Surrogate-model predictions

Pa-3 PdAs2(100) on Pnma MoO3(100); ML-predicted r2SCAN+rVV10 (remark: this method failed a lab check: work of separation); ideal work of separation (W_sep): 0.46 J/m²
Fd-3m Si(110) on R-3m RbNdO2(10-14); ML-predicted r2SCAN+rVV10; ideal work of separation (W_sep): 0.91 J/m²
CaAg (001) [Cmcm] on a ZnSe (110) [F-43m] substrate; ML-predicted r2SCAN+rVV10 (remark: this method failed a lab check: work of separation); ideal work of separation (W_sep): 1.24 J/m²
Ni (111)/LiCl (110) (rock salt structure) interface; ML-predicted r2SCAN+rVV10 (remark: this method failed a lab check: a work of adhesion's change between two substrates); separation work: 0.66 J/m²
Ag3Sn (001) [Pmmn] on a Ca2PI (10-14) [R-3m] substrate; ML-predicted r2SCAN+rVV10 (remark: this method failed a lab check: work of separation); ideal work of separation (W_sep): 0.73 J/m²
NbTe2 (10-1) [C2/m] on an YB12 (110) [Fm-3m] substrate; ML-predicted r2SCAN+rVV10; ideal work of separation (W_sep): 1.21 J/m²
Ti2AlC (0001) [P63/mmc] on a Rb2PtS2 (001) [Immm] substrate; ML-predicted r2SCAN+rVV10 (remark: this method failed a lab check: work of separation); ideal work of separation (W_sep): 0.36 J/m²
Rb2Te (111) [Fm-3m] on a LiO (0001) [P63/mmc] substrate; ML-predicted r2SCAN+rVV10; ideal work of separation (W_sep): 0.98 J/m²
WSe2 (0001) [P63/mmc] on a Rb2HgO2 (001) [I4/mmm] substrate; ML-predicted r2SCAN+rVV10; ideal work of separation (W_sep): 0.24 J/m²
NiAs (10-11) [P63/mmc] on a NbRu (101) [P4/mmm] substrate; ML-predicted r2SCAN+rVV10; ideal work of separation (W_sep): 3.52 J/m²
LiTl (110) [Pm-3m] on a CaMg2Bi2 (10-11) [P-3m1] substrate; ML-predicted r2SCAN+rVV10 (remark: this method failed a lab check: work of separation); ideal work of separation (W_sep): 0.66 J/m²
SrMg2Bi2 (0001) [P-3m1] on a NaNO3 (0001) [R-3c] substrate; ML-predicted r2SCAN+rVV10; ideal work of separation (W_sep): 0.6 J/m²
ZrB2 (0001) [P6/mmm] on a HoMg (100) [Pm-3m] substrate; ML-predicted r2SCAN+rVV10; ideal work of separation (W_sep): 4.14 J/m²
P4/mmm NbRu(101) on P213 OsSi(100); ML-predicted r2SCAN+rVV10 (remark: this method failed a lab check: work of separation); ideal work of separation (W_sep): 5.1 J/m²
C2/m TaSb2(001) on P213 ZrOS(110); ML-predicted r2SCAN+rVV10 (remark: this method failed a lab check: work of separation); ideal work of separation (W_sep): 1.73 J/m²
Pnnm CrB4(001) on Pnnm PtO2(100); ML-predicted r2SCAN+rVV10 (remark: this method failed a lab check: work of separation); ideal work of separation (W_sep): 4.58 J/m²